- NbSn gate electrode on ZrO2: ML-r2SCAN (remark: a learned potential made the glass) unrelaxed work of separation 0.66 J/m²
- Cr(110) deposited on CaMoO4(112): ML-r2SCAN+rVV10 with HSE06 band edges electron barrier 0.56 eV
- amorphous Hf71Ti29 oxide: ML-r2SCAN+rVV10 (remark: a learned potential made the glass) Young's modulus 144 GPa
- Hf6B2N (space group #225): ML-r2SCAN plasma frequency 2.87 eV
- Rb4TeI2 (space group #65): ML-r2SCAN electronic permittivity by r2SCAN 2.85
- NbCrN/BeTe(001) interface: ML-r2SCAN with HSE06 band edges (remark: this method failed a lab check) electron barrier 1.94 eV
- GdY16InGa6O36 (space group #8), (31-1) slab: ML-r2SCAN surface energy 1.24 J/m²
- SrZnPF (space group #129), Co replacing Zn (Co_Zn): ML-r2SCAN with HSE06 band edges (remark: further charges may be stable) transition level above valence band (+1/0) 0.24 eV
- a-Si0.59Ti0.34Sc0.07O1.53N0.29: ML-HSE06 (remark: a learned potential made the glass) predicted gap with tail states 3.43 eV
- ThSiSe (space group #198): ML-r2SCAN shear modulus 47.6 GPa
- TiNb6Rh2 (space group C2/m): ML-r2SCAN phonon-limited resistivity at 300 K 28.4 μΩ cm
- CaZrAs2O8 (space group #119), Zr vacancy defect (Vac_Zr), in the growth regime where the defect forms most readily: ML-r2SCAN with HSE06 band edges (remark: further charges may be stable) formation energy with Fermi level in mid gap 5.62 eV